A fitted model's guesses for known or invented materials (not calculations):

| Compound | Symmetry | Theory | Shear modulus [GPa] |
|---|---|---|---|
| Gd2Ti3O9 | P21 | ML-r²SCAN | 79 |